Learned estimates of DFT results (not first-principles results)

When CeTi9Al26N39 in P31m is calculated with ML-DD-RSH-CAM with spin-orbit coupling, the predicted band-gap energy is 2.1 eV.

We ran ML-r2SCAN+U on Ba2Sr2Ti6FeO17 in C2/c (remark: without LO-TO splitting) and found that its maximum zone-center phonon frequency (no LO-TO splitting) is 825 1/cm.

When an Ag vacancy in SrAg2SnSe4 in I222 (growth conditions giving the lowest defect formation energy) is calculated with ML-r2SCAN+rVV10 with HSE06 band edges (remark: further charges may be stable), the ΔHf (EF = E_VBM + Eg/2) is -0.6 eV.

We ran ML-r2SCAN on BeAl2SiP4 in I-4 and found that its modulus of rigidity is 62 GPa.